Surrogate-model predictions

compound	functional	remark	result
TiSi2(010) (Fddd)/Ni3Ge(100) (Pm-3m)	estimated r²SCAN+rVV10	-	work of interfacial separation 5.08 J/m²
NbN(100) (Fm-3m)/Cu3TaS4(110) (P-43m)	estimated r²SCAN+rVV10	this method failed a lab check: work of separation	work of interfacial separation 1.04 J/m²
K(100) (Im-3m)/SrRuO3(010) (Pnma)	estimated r²SCAN+rVV10	-	work of interfacial separation 2.13 J/m²
I41/amd Mo2N(001) on P4/mbm Mo3B2(100)	estimated r²SCAN+rVV10	-	work of interfacial separation 5.15 J/m²
film of Ce(001) on TiSi2(001) (C54 type)	estimated r²SCAN+rVV10	this method has passed no lab check, and failed one on pairs that react	work of separation (WoS) 2.59 J/m²
Cmcm FeAl6(100) on R-3m PdCoO2(01-12)	estimated r²SCAN+rVV10	-	work of interfacial separation 2.8 J/m²
NbSi2(10-10) (P6222)/CoPt(100) (P4/mmm)	estimated r²SCAN+rVV10	-	work of interfacial separation 5.2 J/m²
Re(0001) (P63/mmc)/GaAsO4(0001) (P3121)	estimated r²SCAN+rVV10	this method failed a lab check: work of separation	work of interfacial separation 1.99 J/m²